Machine-learning estimates, not calculations

PaAs (100) on monoclinic BiVO4 (010) / surrogate r2SCAN+rVV10 (remark: this method failed a lab check: work of separation) / work of separation 2.04 J/m²
TaN (10-10) (P-6m2) on ZrN (100) / surrogate r2SCAN+rVV10 / work of separation 2.2 J/m²
PtSi (100) on BaZrO3 (100) / surrogate r2SCAN+rVV10 (remark: this method failed a lab check: work of separation) / work of separation 1.98 J/m²
PtSe2 (0001) on AlN (0001)A / surrogate r2SCAN+rVV10 (remark: this method failed a lab check: work of separation) / work of separation 0.41 J/m²
Cmcm BaPd(111) on Cmcm ZrSi2(010) / surrogate r2SCAN+rVV10 / work of separation 2.47 J/m²
Fm-3m Ca(111) on I41/amd Sn(101) / surrogate r2SCAN+rVV10 / work of separation 1.78 J/m²
Pt2Si (100) on SnF4 (001) / surrogate r2SCAN+rVV10 (remark: this method failed a lab check: work of separation) / work of separation 0.38 J/m²
CsAgO (101) on WSe2 (0001) / surrogate r2SCAN+rVV10 / work of separation 0.21 J/m²
CuTe (001) on CdCl2 (0001) / surrogate r2SCAN+rVV10 (remark: this method failed a lab check: work of separation) / work of separation 0.22 J/m²
NiGe (101) on PtTe (0001) / surrogate r2SCAN+rVV10 / work of separation 1.42 J/m²
NiSi2 (111) on Ti (0001) / surrogate r2SCAN+rVV10 / work of separation 3.91 J/m²
P63/mmc Be(0001) on P63/mmc TiSe(10-10) / surrogate r2SCAN+rVV10 / work of separation 1.19 J/m²
WN (10-10) on MgTe (10-10) / surrogate r2SCAN+rVV10 (remark: this method failed a lab check: work of separation) / work of separation 0.43 J/m²
NiB (110) on 4H SiC (10-10) / surrogate r2SCAN+rVV10 (remark: this method failed a lab check: work of separation) / work of separation 2.98 J/m²
Pnma SrCaSi(001) on Fm-3m NaBr(100) / surrogate r2SCAN+rVV10 / work of separation 0.5 J/m²
InBi (001) on LaZn5 (11-21) / surrogate r2SCAN+rVV10 / work of separation 1.23 J/m²